Estimates for ideal, clean interfaces

film of HfIr3(111) on ScRh3(111)
functional: ML-predicted r2SCAN+rVV10
ideal work of separation: 5.39 J m-2

film of Co2AlSi2(11-20) on Li(100)
functional: ML-predicted r2SCAN+rVV10
ideal work of separation: 2.01 J m-2

Pnma Ni2Si(001) on P4/mmm TlAlF4(001)
functional: ML-predicted r2SCAN+rVV10
remark: this method failed a lab check: work of separation
ideal work of separation: 0.6 J m-2

film of Cr3C(011) on TiAl3(112)
functional: ML-predicted r2SCAN+rVV10
ideal work of separation: 4.6 J m-2

Fm-3m TiC(100) on R-3m MoB2(10-14)
functional: ML-predicted r2SCAN+rVV10
ideal work of separation: 2.98 J m-2

film of NiAs(10-10) on β-W(110)
functional: ML-predicted r2SCAN+rVV10
ideal work of separation: 4.3 J m-2

film of K3OI(110) on K3AuO(110)
functional: ML-predicted r2SCAN+rVV10
ideal work of separation: 0.77 J m-2

film of α-W(100) on CuInTe2(001)
functional: ML-predicted r2SCAN+rVV10
remark: this method failed a lab check: work of separation
ideal work of separation: 2.52 J m-2

film of Ru(0001) on LaH2(111)
functional: ML-predicted r2SCAN+rVV10
ideal work of separation: 2.86 J m-2

film of BaAu2P4(001) on ZnSe(110)
functional: ML-predicted r2SCAN+rVV10
ideal work of separation: 0.51 J m-2

film of V2B3(010) on Mg2Si(110)
functional: ML-predicted r2SCAN+rVV10
remark: this method failed a lab check: work of separation
ideal work of separation: 2.66 J m-2

Fm-3m Au(111) on R-3c InF3(10-14)
functional: ML-predicted r2SCAN+rVV10
remark: this method failed a lab check: work of separation
ideal work of separation: 0.66 J m-2